Source of all values: a machine-learned model estimating the named method's output, not calculations or measurements. Some random noise has been added.

System: Ru(0001) in contact with C-terminated WC(0001) across an interface containing C at a dose of 9.6e14 cm^-2 (remark: this method has passed no lab check, and failed one on pairs that react); functional: surrogate r2SCAN+rVV10; work of separation after relaxation: 3.30 J/m².
Note on an overlayer of Ta(110) on Pd₂Si(101̄1) with an amount of O equivalent to 0.18 ML at the buried interface (remark: this method has passed no lab check, and failed one on pairs that react): separation energy per unit area (after relaxation, impurity kept on the side that minimizes the energy) with surrogate r2SCAN+rVV10 is 3.1 J/m².
Surrogate r2SCAN puts the relaxed separation work for Pd(001) on Sr-terminated SrSnO₃(010) with a sheet density of 1.1e15 N atoms per cm² trapped beneath the film (remark: not checked against measurements) at 0.1 J/m².
[surrogate r2SCAN] The work of separation (relaxed, with the impurity staying on whichever surface gives the lower energy) for the Be(0001)/MgF₂(101) interface after the addition of a sheet density of 9.8e14 O atoms per cm² (remark: not checked against measurements) is about 0.8 J/m².
For an interface holding Mn at 1.38 monolayer coverage between Sb(0001) and Si-terminated W₅Si₃(110) (remark: this method has passed no lab check, and failed one on pairs that react), the surrogate r2SCAN+rVV10 separation energy per unit area (after relaxation, impurity kept on the side that minimizes the energy) is about 2.4 J/m².
For Ga(010) deposited over Zr at an areal density of 7.4 nm^-2 on WSi₂(101) (remark: not checked against measurements), surrogate r2SCAN gives the relaxed adhesion energy (work per area to split the interface, minimized over which surface keeps the impurity) as 2.80 J/m².
Surrogate r2SCAN+rVV10 predicts the separation energy per unit area (after relaxation, impurity kept on the side that minimizes the energy) for Nb(110) deposited over 3/4 ML of Zr on Pb-terminated PbTiO₃(100) (remark: this method failed a lab check: a work of adhesion's change between two substrates) to be 2.89 J/m².
Here the relaxed work of separation for the interface between Pb(111) and B-terminated TaB₂(0001) containing a sheet density of 9.4e14 N atoms per cm² (remark: not checked against measurements) is given by surrogate r2SCAN as 0.2 J/m².
The relaxed separation work obtained with surrogate r2SCAN for the interface between Cu(001) and N-terminated tungsten carbide-structured TaN(101̄2) containing an amount of C equivalent to 0.86 ML (remark: not checked against measurements) is about 1.9 J/m².
For Nb(110) in contact with Nb₂O₅(111) across an interface containing S at 3/4 monolayer coverage (remark: this method failed a lab check: a work of adhesion's change between two substrates), surrogate r2SCAN+rVV10 gives the interfacial work of separation as about 0.5 J/m².
Surrogate r2SCAN+rVV10 puts the work of separation (relaxed, with the impurity staying on whichever surface gives the lower energy) for the Ru(0001)-on-MgO(001) interface carrying B at an areal density of 8.0 nm^-2 (remark: this method failed a lab check: a work of adhesion's change between two substrates) at 1.9 J/m².
For the separation energy per unit area (after relaxation, impurity kept on the side that minimizes the energy) of B-terminated HfB₂(0001) coated with Bi(0001), with O at a coverage of 1.14 ML at the boundary (remark: not checked against measurements), surrogate r2SCAN yields 0.33 J/m².
Applied to Cd(0001)/B-terminated ZrB₂(0001) with 8.7e14 atoms/cm² of Cl between film and substrate (remark: this method has passed no lab check, and failed one on pairs that react), surrogate r2SCAN+rVV10 gives the work of separation after relaxation as 0.2 J/m².
Note on the La(111)/HfC(001) junction incorporating H at a dose of 9.3e14 cm^-2 (remark: this method has passed no lab check, and failed one on pairs that react): film-substrate work of separation (including relaxation, with the impurity remaining on the surface where it is more stable) with surrogate r2SCAN+rVV10 is 2.09 J/m².
We consider TiN(001) on Mo₂C(111) with Si at a coverage of 1/2 ML trapped beneath the film (remark: not checked against measurements), for which the surrogate r2SCAN relaxed work of adhesion is 0.81 J/m².
